Machine-learning estimates, not calculations

ZrSi(001)/MgSe(100) / ML-estimated r2SCAN+rVV10 (remark: this method failed a lab check: work of separation) / work of separation 0.86 J/m²
R-3c Ti2O3(0001) on R-3m TlBiTe2(0001) / ML-estimated r2SCAN+rVV10 (remark: this method failed a lab check: work of separation) / work of separation 0.54 J/m²
Pd(100)/Ga2Se3(010) / ML-estimated r2SCAN+rVV10 (remark: this method failed a lab check: work of separation) / work of separation 1.93 J/m²
Fe3C(010)/Pb(111) / ML-estimated r2SCAN+rVV10 / work of separation 2.14 J/m²
NdSe(100)/YGe(001) / ML-estimated r2SCAN+rVV10 / work of separation 1.12 J/m²
Cu3TaS4(110)/SrTiO3(110) / ML-estimated r2SCAN+rVV10 / work of separation 0.88 J/m²
Ti6Ge5(010)/PbTi3O7(100) / ML-estimated r2SCAN+rVV10 (remark: this method failed a lab check: work of separation) / work of separation 1.42 J/m²
Bi2Ru2O7(110)/TiO2(101) [I41/amd] / ML-estimated r2SCAN+rVV10 (remark: this method failed a lab check: work of separation) / work of separation 1.3 J/m²
Na(100)/CaAgP(10-10) / ML-estimated r2SCAN+rVV10 (remark: this method failed a lab check: work of separation) / work of separation 1.17 J/m²
β-W(100)/TaO2(100) / ML-estimated r2SCAN+rVV10 / work of separation 2.69 J/m²
P-31m Ta2N(0001) on R-3m GaGeTe(0001) / ML-estimated r2SCAN+rVV10 (remark: this method failed a lab check: work of separation) / work of separation 1.39 J/m²
P63/mmc Tl(10-10) on I4/mmm Bi2O2Se(112) / ML-estimated r2SCAN+rVV10 (remark: this method failed a lab check: work of separation) / work of separation 0.81 J/m²
Si-terminated A15-structured Mo3Si(110) covered by Sr(111) / ML-estimated r2SCAN+rVV10 (remark: this method has passed no lab check, and failed one on pairs that react) / work of separation 2.03 J/m²
Pm-3m NdZn(110) on Pnma BaCeO3(001) / ML-estimated r2SCAN+rVV10 (remark: this method failed a lab check: work of separation) / work of separation 1.93 J/m²
Mn2Au(001)/Ru(0001) / ML-estimated r2SCAN+rVV10 / work of separation 3.98 J/m²
Pm-3m HoHg(110) on Immm Nb3B4(001) / ML-estimated r2SCAN+rVV10 / work of separation 3.12 J/m²